Estimated by a model fitted to DFT

C, -1 state of Sb(i), diamond-cubic | ML-HSE06 | migration enthalpy 5.89 eV
hexagonal La2O3, I_O–V_O pair with charge +3 | ML-HSE06 | hopping barrier for long-range diffusion 1.95 eV
TaN, Fe_Ta–V_Ta pair, WC-type | ML-estimated r2SCAN | activation energy for migration 3 eV
BAs (F-43m), calcium migration by the vacancy mechanism, zinc-blende, on B's site, paired with a vacancy of B, charge 0 | surrogate r2SCAN | energy barrier for diffusion (excluding formation) 3.72 eV
LaAlO3, Co_int with charge +3, rhombohedral | ML-r2SCAN | long-range migration barrier 2.6 eV
Si3N4, N-site Se with an adjacent N vacancy in charge state -2, β-phase | ML-predicted r2SCAN | migration barrier 5.04 eV
CoSi2 (Fm-3m), Zr_Si–V_Si complex, fluorite-type | ML-predicted r2SCAN | activation energy for migration 2.03 eV
3C-SiC, +1 state of the Ti_C-V_C pair | ML-r2SCAN | migration energy 6.15 eV